Estimates from a network trained on simulations for possibly hypothetical materials (not calculations):

[ML-r2SCAN+rVV10 with HSE06 band edges] Hg₂TeSe (Pbcn), tellurium-site iodine (I_Te), defect formation energy minimized over growth conditions (remark: further charges may be stable): defect formation energy with EF halfway between the VBM and CBM = 0.42 eV
[ML-r²SCAN] Au5Al3 (P4/mbm): predicted energy gap = 0.00 eV